| Compound | Space group | Theory | Result |
|---|---|---|---|
| Y$_3$GeN$_4$H(301) slab | I4/mcm, No. 140 | ML-r²SCAN | ionization energy 4.24 eV |
| MgSnGa$_2$(212) slab | P4/mmm, No. 123 | ML-r²SCAN | work function 3.99 eV |